ML estimates for materials that may not exist

Crystal  Symmetry  Method  Remark  Result
cubic MgAg (110) on cubic Gd2Ti2O7 (110)  -  ML-r2SCAN+rVV10 with HSE06 band edges  this method failed a lab check; 4f levels left out  n-type barrier height 0.5 eV
NaGdP2O7·2H2O  P21/c  ML-r²SCAN  -  ΔE_f -2.2 eV/atom
MgIn4Se3  Pmn21  ML-HSEsol  -  estimated electronic band gap 0.4 eV
film of In (101) on CaCO3 (10−14)  -  ML-r2SCAN+rVV10 with HSE06 band edges  -  n-type barrier height 3.3 eV